# A fitted model's guesses for materials that may not exist (not simulated directly)

## Zn2SiTe4 in I-4
ML-DFT (r2SCAN) results
remark: without LO-TO splitting
top zone-centre optical mode: 344 cm-1

## Pt3Rh4La2 in No. 64, (111) surface
ML-DFT (r2SCAN) results
work function: 3.47 eV